Surrogate-model predictions

ML-estimated r2SCAN+rVV10 predicts that Fm-3m HoS(100) on Fd-3m HfW2(111) has a work of interfacial separation of 2.53 J m⁻². ML-estimated r2SCAN+rVV10 predicts that YGe3(010) [Cmcm]/Ba2In2O5(100) [Ima2] (remark: this method failed a lab check: work of separation) has a work of interfacial separation of 3.09 J m⁻². ML-estimated r2SCAN+rVV10 gives Nb5Ge3(110) [I4/mcm]/SrMg(110) [Pm-3m] a work of interfacial separation of 2.02 J m⁻². ML-estimated r2SCAN+rVV10 gives P6/mmm Li3N(11-20) on P21/c ZrO2(111) a work of interfacial separation of 2.21 J m⁻². ML-estimated r2SCAN+rVV10 predicts that P6/mmm YB2(10-11) on Fm-3m LaMg3(111) has a work of interfacial separation of 2.25 J m⁻². ML-estimated r2SCAN+rVV10 gives La(001) on Mo2N(001) (anti-anatase structure) (remark: this method has passed no lab check, and failed one on pairs that react) a work of separation (WoS) of 2.53 J m⁻². ML-estimated r2SCAN+rVV10 predicts that P4/mmm SrNb4O6(001) on Fm-3m TiC(100) has a work of interfacial separation of 2.57 J m⁻². ML-estimated r2SCAN+rVV10 predicts that Sc(0001) on NaTaO3(010) (orthorhombic perovskite structure) (remark: this method failed a lab check: a work of adhesion's change between two substrates) has a work of separation (WoS) of 1.32 J m⁻².